# Values estimated by a neural network for possibly hypothetical materials

crystal	space group	theory	conduction-band effective mass [m0]
orthorhombic CuYCaTe$_3$	No. 63	ML-r²SCAN+rVV10	0.55
triclinic NiCdNa$_{12}$O$_8$	No. 2	ML-DFT-r2SCAN	0.49
orthorhombic In$_2$CaB$_{28}$	No. 40	ML-DFT-r2SCAN	0.50
orthorhombic Li$_3$IBr$_2$	No. 44	ML-r²SCAN+rVV10	0.39
CaLiTeF	P4/nmm	ML-DFT-r2SCAN	0.71
monoclinic Nb$_8$Tl$_2$O$_{21}$	No. 12	ML-DFT-r2SCAN	1.47
orthorhombic Sr$_2$CO$_3$F$_2$	No. 60	ML-DFT-r2SCAN	0.78
triclinic AgInScSb$_3$Te$_8$	No. 2	ML-r²SCAN+rVV10	0.33